| Formula | Method | Remark | Energy of formation from the elements [eV/atom] |
|---|---|---|---|
| amorphous Ba17Al4Se27Te52 | ML-r2SCAN+rVV10 | a learned potential made the glass | -0.5 |